Learned estimates of DFT results

Task: estimate the ML-r²SCAN+U result for V<sub>2</sub>Mn<sub>2</sub>O<sub>7</sub> [P-1, triclinic].
Answer: highest magnetic moment on any atom 4.1 μB